Output of a DFT surrogate for materials that may not exist (not first-principles results).

[ML-DFT-PBEsol] UPd2Ge2 in I4/mmm, (111) surface: work function = 3.99 eV
[ML-DFT-r2SCAN] amorphous Hf63Si21Al16 oxide (remark: a learned potential made the glass): zero-frequency dielectric constant = 13.3
[ML-DFT-r2SCAN] amorphous Se73Ta27 oxide (remark: a learned potential made the glass): formation energy E_f = -1.89 eV atom⁻¹
[ML-DFT-r2SCAN] cubic Ti2GaRh in Fd-3m: enthalpy of formation = -0.62 eV atom⁻¹
[ML-r2SCAN+U] orthorhombic SrMo2O4 in Pmmn (remark: without LO-TO splitting): ω_max(Γ) = 616 cm⁻¹
[ML-DFT-r2SCAN] trigonal Ba3Sc2IrO9 in P-3m1: ε(0) = 29.7
[ML-r2SCAN+rVV10 with HSE06 band edges] cubic Xe(100) covered by trigonal Te(10-10): Ev(Te) - Ev(Xe) = 3.50 eV
[ML-r2SCAN with hybrid band edges] amorphous Zn0.8Ga0.2O1.1 on GaN (remark: a learned potential made the glass; this method failed a lab check): electron tunneling barrier = -0.41 eV
[ML-DFT-r2SCAN] rhombohedral GaAl4N5 in R3m: ε(0) = 8.2
[ML-DFT-r2SCAN] orthorhombic YNiMo2Zn in Imm2: Drude plasma energy ħΩ_p = 4.04 eV
[ML-HSE06+D3] trigonal PbIn4S7 in P-3m1: predicted band gap Eg = 1.28 eV
[ML-r2SCAN+rVV10, without spin-orbit coupling, over all directions] monoclinic SrSc2O4 (strontium scandate) in C2: effective mass of electrons = 1.30 m0